Estimated by a model fitted to DFT

Calculations on W2C(101) [Pbcn] deposited on NaBr(110) [Fm-3m] with ML-r2SCAN+rVV10 (remark: this method failed a lab check: work of separation) yield a work of separation of 0.9 J m⁻².